Surrogate-model predictions for known or invented materials

- tetragonal C8H4ZnN4InS4 (P4_2/mmc), at T = 300 K: ML-r2SCAN+rVV10 specific-heat-weighted anharmonic phonon linewidth in percent of frequency 5.48
- orthorhombic ZrIn2S4 (Imma): ML-r2SCAN+rVV10 zero-point vibrational energy 32.6 meV atom⁻¹